Surrogate-model predictions

formula & theory & remark & result \\
\hline
hexagonal SrPd$_5$(0001)/cubic rubidium oxide (111) & ML-predicted r²SCAN+rVV10 & this method failed a lab check: work of separation & separation work 0.74 J/m2 \\
nickel(111)/tugarinovite-type tungsten dioxide (111) stack & ML-predicted r²SCAN+rVV10 & this method has passed no lab check, and failed one on pairs that react & ideal work of separation (W$_{sep}$) 2.19 J/m2 \\
cubic Laves phase ZrW$_2$(110)/titanium disilicide (021) [Cmcm] & ML-predicted r²SCAN+rVV10 & - & separation work 4.65 J/m2 \\
tantalum(110)/rock salt-type potassium chloride (110) stack & ML-predicted r²SCAN+rVV10 & this method failed a lab check: a work of adhesion's change between two substrates & ideal work of separation (W$_{sep}$) 0.6 J/m2 \\
α-Al(100)/tetragonal KGa$_3$(112) & ML-predicted r²SCAN+rVV10 & this method failed a lab check: work of separation & separation work 1.4 J/m2 \\
rhombohedral trinickel diselenide (10-11)/monoclinic Co$_2$Al$_9$(001) & ML-predicted r²SCAN+rVV10 & - & separation work 1.99 J/m2 \\
cubic rubidium hexachloroplumbate (110)/cubic lithium selenide (110) & ML-predicted r²SCAN+rVV10 & - & separation work 0.7 J/m2 \\
cubic LaPt$_2$(111)/hexagonal copper(II) sulfide (0001) & ML-predicted r²SCAN+rVV10 & - & separation work 2.48 J/m2 \\